# Estimates from a network trained on simulations for known or invented materials

ML-r2SCAN run on Nb4CTe5 in C2/m finished: width of hyperbolic range = 0.000 eV
ML-r2SCAN run on Pt2As in P6_3/mmc finished: width of hyperbolic range = 0.000 eV
ML-r2SCAN run on Pr2Ir3Ge in R-3m finished: width of hyperbolic range = 0.000 eV
ML-r2SCAN run on VRuP in R3 finished: width of hyperbolic range = 0.000 eV
ML-r2SCAN run on Sc2Rh4ZnSi in P4/mmm finished: width of hyperbolic range = 0.000 eV
ML-r2SCAN run on Mg2In6Al in C2/m finished: width of hyperbolic range = 0.000 eV
ML-r2SCAN run on SrRh2Ga3 in Cmcm finished: width of hyperbolic range = 0.000 eV
ML-r2SCAN run on OZr2Mn4Al in I4_1/amd finished: width of hyperbolic range = 0.000 eV
ML-r2SCAN run on MgAg4Al2 in I4/mmm finished: width of hyperbolic range = 0.000 eV
ML-r2SCAN run on CuSn3Te6 in R-3 finished: width of hyperbolic range = 0.000 eV
ML-r2SCAN run on Ta8Co in I4/mmm finished: width of hyperbolic range = 0.000 eV
ML-r2SCAN run on Hf2Co2P3 in C2/m finished: width of hyperbolic range = 0.000 eV